Output of a DFT surrogate for known or invented materials

According to ML-DFT-r2SCAN, ZrPtP3 in I4mm has a hyperbolic window width of 0.001 eV.